Values estimated by a neural network for known or invented materials (not calculations):

According to ML-DFT (r2SCAN), amorphous Si73C24H3 at 2.329 g/cm³ (remark: a learned potential made the glass) has a static dielectric constant of 16.5. According to ML-DFT (r2SCAN), amorphous Lu₀.₄₄Hf₀.₄₃Al₀.₁₃OxNy (N/(N+O) = 0.5) (remark: a learned potential made the glass) has a static dielectric constant of 19.6. According to ML-DFT (r2SCAN), amorphous Ge22S10Te44Se24 (remark: a learned potential made the glass) has a static dielectric constant of 15.6. At the ML-DFT (r2SCAN) level, amorphous Hf₀.₈₉P₀.₁₁O₂.₀₅₅ (remark: a learned potential made the glass) shows a static dielectric constant of 16.6. At the ML-DFT (r2SCAN) level, amorphous HfO₂-Y₂O₃-ZrO₂ (32.7 mol% ZrO₂ and 17 mol% Y₂O₃, balance HfO₂) (remark: a learned potential made the glass) shows a static dielectric constant of 20.7. At the ML-DFT (r2SCAN) level, amorphous Y₂O₃-SiO₂-La₂O₃ (27.7 mol% Y₂O₃ and 18.2 mol% La₂O₃, balance SiO₂) (remark: a learned potential made the glass) shows a static dielectric constant of 14.7. At the ML-DFT (r2SCAN) level, amorphous Te54Ba42Zr4 oxide (remark: a learned potential made the glass) shows a static dielectric constant of 13.8. At the ML-DFT (r2SCAN) level, amorphous P₂O₅-Al₂O₃-TiO₂-MgO (24.8 mol% Al₂O₃, 15.4 mol% TiO₂ and 13.7 mol% MgO, balance P₂O₅) (remark: a learned potential made the glass) shows a static dielectric constant of 5.99.